Estimated by a model fitted to DFT

* cubic V (111)/cubic Rb₂PbCl₆ (111) stack: ML-r²SCAN+rVV10 (remark: this method failed a lab check: work of separation) work of separation per unit area 2.86 J/m^2